Pb2AcPaS6 (space group C2/c, monoclinic) by ML-r2SCAN+rVV10 => effective mass of electrons 14.4 m0
PtSeS (space group P21/m, monoclinic) by ML-DFT-r2SCAN => effective mass of electrons 0.39 m0
Pb2MnO4 (space group P-421c, tetragonal) by ML-r2SCAN+U => effective mass of electrons 1.17 m0
Sr2CaSnSe4 (space group P2/m, monoclinic) by ML-r2SCAN+rVV10 => effective mass of electrons 0.39 m0
SrAuO2 (space group C2) by ML-DFT-r2SCAN => effective mass of electrons 1.37 m0
TlU(SO4)2 (space group P63/mmc, hexagonal) by ML-r2SCAN+U => effective mass of electrons 7.1 m0
NiRuTeO6 (space group P42nm, tetragonal) by ML-DFT-r2SCAN => effective mass of electrons 4.7 m0
As7I3 (space group P-3, trigonal) by ML-r2SCAN+rVV10 => effective mass of electrons 0.40 m0
C12H14Cl2As2Pd (space group Pc, monoclinic) by ML-r2SCAN+rVV10 => effective mass of electrons 5.0 m0
CsLa2Ti2NbO10 (space group P4mm, tetragonal) by ML-DFT-r2SCAN => effective mass of electrons 0.72 m0
Ag2HgSiTeO3 (space group Cm) by ML-r2SCAN+rVV10, without spin-orbit coupling, over all directions => effective mass of electrons 0.270 m0
Cs2PbSnSb2 (space group P3m1, trigonal) by ML-r2SCAN+rVV10 => effective mass of electrons 0.28 m0
CsK3Zn2Sn2 (space group Pm, monoclinic) by ML-DFT-r2SCAN => effective mass of electrons 0.82 m0
Na6Sr6InGaP8 (space group R3m, rhombohedral) by ML-DFT-r2SCAN => effective mass of electrons 0.270 m0
Cr15Co2B3O31 (space group Pm, monoclinic) by ML-r2SCAN+U => effective mass of electrons 16.0 m0
K4Fe3AlO8 (space group P1) by ML-r2SCAN+U => effective mass of electrons 21.3 m0
Rb2Mg2BrCl5 (space group P4/mmm, tetragonal) by ML-r2SCAN+rVV10 => effective mass of electrons 0.39 m0
ZnH4As2O8 (space group I-42d, tetragonal) by ML-DFT-r2SCAN => effective mass of electrons 0.48 m0
Ca5Ge2N6 (space group C2/c) by ML-r2SCAN+rVV10 => effective mass of electrons 0.35 m0
Ba9CrIn3Pb3O20 (space group I4/mcm) by ML-r2SCAN+U => effective mass of electrons 1.54 m0
Sr8LaSi3O3F25 (space group C2/m, monoclinic) by ML-DFT-r2SCAN => effective mass of electrons 15.8 m0
PtS (platinum(II) sulfide) (space group C2/m, monoclinic) by ML-r2SCAN+rVV10 => effective mass of electrons 0.55 m0
Sr2Ta2O7 (strontium pyrotantalate) (space group Cmc21, orthorhombic) by ML-r2SCAN+rVV10 => effective mass of electrons 0.95 m0
LiMgNiFeO4 (space group I-4m2, tetragonal) by ML-r2SCAN+U => effective mass of electrons 5.6 m0